| Compound | Functional | Remark | Electron barrier [eV] |
|---|---|---|---|
| amorphous Pr0.6Hf0.4O1.7/GaN interface | ML-r²SCAN with hybrid band edges | a learned potential made the glass; this method failed a lab check; 4f levels left out | 1.71 |